Estimates for ideal, clean interfaces

Sr(001) on Ga-ended Ti2GaC(0001) (211 MAX structure) | ML-r²SCAN+rVV10 (remark: this method has passed no lab check, and failed one on pairs that react) | interfacial work of separation: 1.62 J/m²
hexagonal LaGa2 (10-12) grown on orthorhombic barium zinc fluoride (010) | ML-r²SCAN+rVV10 (remark: this method failed a lab check: work of separation) | interfacial work of separation: 0.73 J/m²
L12 trinickel silicide (110) grown on triclinic HZO (001) [baddeleyite (001)] | ML-r²SCAN+rVV10 (remark: this method failed a lab check: work of separation) | interfacial work of separation: 2 J/m²
tetragonal Hf2Ge (211) grown on hexagonal close-packed lutetium (0001) | ML-r²SCAN+rVV10 | interfacial work of separation: 3.02 J/m²
CsCl-type TiTc (100) grown on monoclinic HZO (001) [ferroelectric hafnia (100)] | ML-r²SCAN+rVV10 (remark: this method failed a lab check: work of separation) | interfacial work of separation: 2.08 J/m²
P42/mnm RuO2(101) on Pnma Cs2S(101) | ML-r²SCAN+rVV10 (remark: this method failed a lab check: work of separation) | interfacial work of separation: 0.58 J/m²
α-Ti3AlC2 (0001) grown on cubic yttrium antimonide (100) | ML-r²SCAN+rVV10 | interfacial work of separation: 2.43 J/m²
tetragonal Ga2AsP (100) [zincblende (110)] grown on tetragonal nickel fluoride (100) | ML-r²SCAN+rVV10 | interfacial work of separation: 0.37 J/m²
tetragonal V8N (100) grown on chalcopyrite silver indium telluride (001) | ML-r²SCAN+rVV10 (remark: this method failed a lab check: work of separation) | interfacial work of separation: 2.38 J/m²
face-centered cubic platinum (100) grown on hexagonal SrAgP (10-12) | ML-r²SCAN+rVV10 (remark: this method failed a lab check: work of separation) | interfacial work of separation: 3.03 J/m²
P63/mmc MnAs(10-10) on Cmme Pb2OClF(010) | ML-r²SCAN+rVV10 (remark: this method failed a lab check: work of separation) | interfacial work of separation: 0.55 J/m²
orthorhombic PtGeSe (010) grown on tetragonal tin monoxide (001) | ML-r²SCAN+rVV10 | interfacial work of separation: 0.32 J/m²
polar orthorhombic zirconia (110) grown on t-HfO2 (001) | ML-r²SCAN+rVV10 | interfacial work of separation: 2.25 J/m²
silver (001) deposited on 4H-structured silicon carbide (11−20) | ML-r²SCAN+rVV10 (remark: this method failed its lab check) | interfacial work of separation: 1.89 J/m²
palmierite-type strontium orthovanadate (0001) grown on cubic zirconia (111) | ML-r²SCAN+rVV10 | interfacial work of separation: 0.51 J/m²
cubic ruthenium aluminide (110) grown on trigonal SrMg2N2 (10-11) | ML-r²SCAN+rVV10 (remark: this method failed a lab check: work of separation) | interfacial work of separation: 1.36 J/m²